# Neural-network predictions

## LaHS [#194], (101̄0) surface
ML-r²SCAN+D4 results
surface energy: 0.9 J/m²

## Sc₂CaS₄ [#63]
ML-r²SCAN results
remark: without LO-TO splitting
highest zone-center phonon frequency: 385 cm⁻¹

## ScCsO₂ [#194]
ML-r²SCAN results
electronic permittivity by r2SCAN: 4.2

## PbAlCo₂ [#225]
ML-r²SCAN results
formation energy: 0.2 eV per atom